1. amorphous Hf₂₅.₅Nb₆Na₁.₇O₆₆.₈: ML-r2SCAN+rVV10 (remark: a learned potential made the glass) formation energy -3.53 eV/atom
2. C(0001) [P6₃/mmc] deposited on BaHCl(001) [P4/nmm]: ML-r2SCAN+rVV10 (remark: this method failed a lab check) work of separation 0.24 J/m²